Properties predicted by machine learning for real and hypothetical materials (not first-principles results)

According to ML-r²SCAN, Sr2As2TeO9 (P2_1/c, No. 14) has a bulk modulus of 53 GPa.
At the ML-r²SCAN level, TiGa5Ge (P4/mmm) shows a bulk modulus of 81 GPa.
At the ML-r²SCAN level, HfZr3N (Pmn2_1, No. 31) shows a bulk modulus of 128 GPa.
According to ML-r²SCAN, K3Ge5SbO14 (P321, No. 150) has a bulk modulus of 74 GPa.
According to ML-r2SCAN+U, Mn3Fe6Sb2P6O32 (R3) has a bulk modulus of 141 GPa.
At the ML-r²SCAN level, Mg3TaON3 (R3m, No. 160) shows a bulk modulus of 189 GPa.
According to ML-r²SCAN, Gd2IAt5 (Amm2, No. 38) has a bulk modulus of 9 GPa.
According to ML-r2SCAN+rVV10, Cu2ZnSnTe2Se2 (Fmm2, No. 42) has a bulk modulus of 60 GPa.
According to ML-r2SCAN+U, Ni5IrWO11 (P-42m, No. 111) has a bulk modulus of 168 GPa.
At the ML-r2SCAN+rVV10 level, Cs2LiSi2AgAs4 (Cmme, No. 67) shows a bulk modulus of 29 GPa.
According to ML-r²SCAN, Ti6CSe2 (C2/m, No. 12) has a bulk modulus of 141 GPa.
According to ML-r2SCAN+U, NaNi(SO4)As·2H2O (P2_1/m, No. 11) has a bulk modulus of 42 GPa.
According to ML-r2SCAN+rVV10, ordered TlIn0.75Al0.25S2 (Cc, No. 9) has a bulk modulus of 29 GPa.
At the ML-r2SCAN+rVV10 level, La5Zn3P3O5Br2 (P4/nmm, No. 129) shows a bulk modulus of 65 GPa.
At the ML-r²SCAN level, GdRuB4 (Pbam, No. 55) shows a bulk modulus of 230 GPa.
According to ML-r2SCAN+rVV10, Sc4BSe3 (Cmmm) has a bulk modulus of 92 GPa.